Estimates for ideal, clean interfaces

{"formula": "YGa2 (0001)/CuGaS2 (110) stack", "xc": "ML-predicted r²SCAN+rVV10", "remark": "this method failed a lab check: work of separation", "work of separation [J m⁻²]": 2.31}
{"formula": "Pmn21 WTe2(001) on C2 Ni5Ge3(100)", "xc": "ML-predicted r²SCAN+rVV10", "work of separation [J m⁻²]": 1.16}
{"formula": "Nb (110)/AuSn (10-11) stack", "xc": "ML-predicted r²SCAN+rVV10", "work of separation [J m⁻²]": 2.89}
{"formula": "Ni3Sn4 (100)/BiOI (001) stack", "xc": "ML-predicted r²SCAN+rVV10", "remark": "this method failed a lab check: work of separation", "work of separation [J m⁻²]": 0.84}
{"formula": "NbP (101)/NdPO4 (010) stack", "xc": "ML-predicted r²SCAN+rVV10", "remark": "this method failed a lab check: work of separation", "work of separation [J m⁻²]": 0.83}
{"formula": "Pm-3m TiTc(110) on I4/mmm Pr2O2Te(103)", "xc": "ML-predicted r²SCAN+rVV10", "remark": "this method failed a lab check: work of separation", "work of separation [J m⁻²]": 1.95}
{"formula": "P-3m1 MgBe2N2(0001) on Pnna BiTaO4(100)", "xc": "ML-predicted r²SCAN+rVV10", "work of separation [J m⁻²]": 1.26}
{"formula": "PtCoO2 (01-12)/CaSe (100) stack", "xc": "ML-predicted r²SCAN+rVV10", "remark": "this method failed a lab check: work of separation", "work of separation [J m⁻²]": 0.9}